Machine-learning estimates, not calculations

| Compound | Method | Remark | Result |
|---|---|---|---|
| Pm-3m HfRu(110) on Fm-3m Cu(110) | ML-r2SCAN+rVV10 | - | work of interfacial separation 3.76 J m⁻² |
| W(110) on MoN(0001) (δ-MoN structure) | ML-r2SCAN+rVV10 | this method has passed no lab check, and failed one on pairs that react | work of separation (WoS) 4.92 J m⁻² |